Surrogate-model predictions

The (Au_{Si} + Ti_{Si}) complex in 4H-silicon carbide (space group P63mc) was studied in ML-predicted HSE06 (remark: shallow levels aren't counted), where its E(2-/3-) - E_VBM equals 2.8 eV.
Within estimated HSE06, the (Zr_{W} + Be_{i}) complex in tungstenite (tungsten disulfide) (space group P63/mmc) is found to have an association energy for neutral pair from neutral constituents (positive if bound) of 3.43 eV.
The (V_{N} + C_{i}) complex in wurtzite gallium nitride (space group P63mc) was studied in ML-estimated HSE06, where its association energy for neutral pair from neutral constituents (positive if bound) equals 2.8 eV.
Within ML-estimated HSE06, Cl on Se's site next to Ti on W's site in 2H-WSe2 (space group P63/mmc) (remark: shallow levels aren't counted) is found to have an E_CBM - E(0/1-) of 1.2 eV.
Within ML-predicted HSE06, Ba on Zn's site next to Ga on Zn's site in InGaZnO4 (space group P2/m) (an ordered alloy) is found to have an association energy for EF at the CBM (positive if bound) of 0.12 eV.
The (In_{Zr} + H_{i}) complex in m-zirconia was studied in surrogate HSE06 (remark: shallow levels aren't counted), where its E(1+/0) - E_VBM equals 0.38 eV.
In migration by the interstitial mechanism in LaAlO3 (space group R-3c) (rhombohedral, charge +1) was studied in surrogate r2SCAN, where its migration barrier equals 1.09 eV.
Within ML-HSE06, the (Lu_{Hf} + N_{i}) complex in monoclinic hafnium oxide (space group P21/c) is found to have an association energy for Lu_{Hf}[1-] + N_{i}[3+] ⇌ (Lu_{Hf}-N_{i})[2+] (positive if bound) of 1.11 eV.
Within surrogate HSE06, the (Li_{Ti} + Mg_{Ti}) complex in rutile (titanium dioxide) is found to have an association energy for neutral pair from neutral constituents (positive if bound) of 0.74 eV.
Within estimated HSE06, the (Li_{i} + Ni_{i}) complex in diamond cubic silicon (space group Fd-3m) is found to have an association energy for neutral pair from neutral constituents (positive if bound) of 0.08 eV.
Within estimated HSE06, Ta on Al's site next to interstitial Ni in alpha-Al2O3 (space group R-3c) is found to have an association energy for Ta_{Al}[1-] + Ni_{i}[0] ⇌ (Ta_{Al}-Ni_{i})[1-] (positive if bound) of 1.47 eV.
Within surrogate HSE06, the (Al_{Si} + Fe_{Si}) complex in sinoite (disilicon dinitride oxide) is found to have an association energy for neutral pair from neutral constituents (positive if bound) of 0.51 eV.
The (Cu_{Ga} + V_{As}) complex in CuAu-type InGaAs2 (an ordered alloy) was studied in surrogate HSE06 (remark: shallow levels aren't counted), where its E(1+/1-) - E_VBM equals 0.14 eV.
The (Si_{Ge} + Fe_{i}) complex in tetragonal germanium dioxide was studied in surrogate HSE06, where its association energy for EF at the VBM (positive if bound) equals 0.23 eV.
Vacancy-assisted diffusion of substitutional calcium on ruthenium sites in hcp ruthenium was studied in ML-predicted r2SCAN, where its migration barrier equals 2.52 eV.
Sn_{i} diffusion in bixbyite indium oxide (q = +2) was studied in ML-r2SCAN, where its migration barrier equals 1.29 eV.
The (Ge_{Mo} + Si_{Mo}) complex in 2H-molybdenum disulfide was studied in estimated HSE06 (remark: shallow levels aren't counted), where its E_CBM - E(2-/3-) equals 0.13 eV.
Within ML-predicted r2SCAN, O_{i} diffusion in diamond-cubic carbon (q = 0) is found to have a migration barrier of 3.35 eV.
The (Be_{Ge} + C_{Si}) complex in zinc blende SiGe (an ordered alloy) was studied in estimated HSE06, where its association energy for EF at the VBM (positive if bound) equals -0.07 eV.
Within ML-predicted r2SCAN, He migration by the interstitial mechanism in CoSi2 (space group Fm-3m) (fluorite-type) is found to have a migration barrier of 0.32 eV.
Within ML-predicted HSE06, the (Li_{B} + H_{i}) complex in h-boron nitride (space group P63/mmc) (remark: shallow levels aren't counted) is found to have an E(1+/0) - E_VBM of 0.63 eV.
Within ML-HSE06, the (C_{Ga} + Si_{Ga}) complex in beta-gallium oxide (remark: shallow levels aren't counted) is found to have an E(3+/2+) - E_VBM of 0.17 eV.
The (As_{La} + H_{i}) complex in hexagonal lanthanum oxide was studied in ML-HSE06, where its association energy for As_{La}[4-] + H_{i}[1-] ⇌ (As_{La}-H_{i})[5-] (positive if bound) equals 0.21 eV.
The (As_{Y} + C_{Y}) complex in cubic yttrium oxide (space group Ia-3) was studied in ML-HSE06, where its association energy for As_{Y}[2-] + C_{Y}[3-] ⇌ (As_{Y}-C_{Y})[5-] (positive if bound) equals 0.53 eV.